Predictions of a model fitted to DFT for possibly hypothetical materials (not simulated directly):

crystal	space group	theory	remark	result
Cd2BeS3	Imm2	ML-r2SCAN+rVV10	-	shear modulus 26 GPa
a-SiO2/(Ta,Si)O_x/a-HfO2 (Ta:Si = 75:25 in the interlayer)	-	ML-r2SCAN	a learned potential made the glass; this method failed a lab check; the HfO2 is largely crystalline	threshold shift -0.19 V
LiNbO3(11−20) covered by Ir(111)	-	ML-r2SCAN+rVV10	this method failed a lab check	work of separation 1.4 J/m²
HgIn2SnP4	I-42m	ML-HSE06	-	estimated band gap 0.9 eV